Approximate values: calculated results with some random noise added.

For v_Nb-mediated Re_Nb diffusion in bcc Nb, the approximate r²SCAN Arrhenius activation energy for diffusion is about 4.74 eV.
For Ni migration by the vacancy mechanism in Ru (P63/mmc, hcp, on Ru's site, paired with a vacancy of Ru), approximate r²SCAN gives the Arrhenius activation energy for diffusion as 5.4 eV.
Using approximate r²SCAN, we find that the Arrhenius activation energy for diffusion for v_Pt-mediated Ni_Pt diffusion in fcc Pt is 1.66 eV.
We report the approximate r²SCAN Arrhenius activation energy for diffusion for v_Ni-mediated Mo_Ni diffusion in fcc Ni as about 2.78 eV.
Entry for Si migration by the vacancy mechanism in Al (Fm-3m, fcc, on Al's site, paired with a vacancy of Al): approximate r²SCAN Arrhenius activation energy for diffusion = about 1.1 eV.
For v_Ru-mediated Ga_Ru diffusion in hcp Ru, the Arrhenius activation energy for diffusion expected from approximate r²SCAN is about 4.5 eV.
The approximate r²SCAN prediction for the Arrhenius activation energy for diffusion of Pd migration by the vacancy mechanism in Au (Fm-3m, fcc, on Au's site, paired with a vacancy of Au) is 1.6 eV.
For vacancy-mediated vanadium diffusion on the Pt sublattice in fcc Pt (remark: In r2SCAN the guest polarises the host, so that the supercell has 14 Bohr magnetons at the lowest form, and 4 at the saddle), we find the approximate r²SCAN Arrhenius activation energy for diffusion to be about 1.9 eV.
Within the approximate r²SCAN approximation, the Arrhenius activation energy for diffusion for v_Al-mediated Mg_Al diffusion in fcc Al takes the value about 1.73 eV.
Estimated Arrhenius activation energy for diffusion for In migration by the vacancy mechanism in Ta (Im-3m, bcc, on Ta's site, paired with a vacancy of Ta) (approximate r²SCAN): 3.43 eV.
Estimated Arrhenius activation energy for diffusion for v_Rh-mediated Pt_Rh diffusion in fcc Rh (approximate r²SCAN): 3.57 eV.
Entry for vacancy-mediated vanadium diffusion on the Au sublattice in fcc Au: approximate r²SCAN Arrhenius activation energy for diffusion = 1.22 eV.
Evaluating the Arrhenius activation energy for diffusion for v_Al-mediated Zn_Al diffusion in fcc Al with approximate r²SCAN gives about 1.9 eV.
For Ti migration by the vacancy mechanism in Mo (Im-3m, bcc, on Mo's site, paired with a vacancy of Mo), the Arrhenius activation energy for diffusion expected from approximate r²SCAN is 4.82 eV.
Density functional theory with approximate r²SCAN puts the Arrhenius activation energy for diffusion for v_Ru-mediated Pt_Ru diffusion in hcp Ru at 5.35 eV.
According to approximate r²SCAN, the Arrhenius activation energy for diffusion for v_Rh-mediated Ga_Rh diffusion in fcc Rh equals about 3.74 eV.
With exchange and correlation described by approximate r²SCAN, the Arrhenius activation energy for diffusion for v_Ag-mediated Au_Ag diffusion in fcc Ag is about 0.9 eV.
Modelling vacancy-mediated vanadium diffusion on the Co sublattice in hcp Co with approximate r²SCAN, one finds that the Arrhenius activation energy for diffusion is about 2.77 eV.
